| compound | space group | theory | imaginary part of the interband dielectric function at 0.75 eV |
|---|---|---|---|
| YRuAu₂ | #139 | ML-r²SCAN | 26.0 |
| GdZr₃ | #166 | ML-r²SCAN | 61 |
| TcPt₄ | #87 | ML-r²SCAN | 118 |
| PdRh₂Au₃ | #70 | ML-r²SCAN | 81 |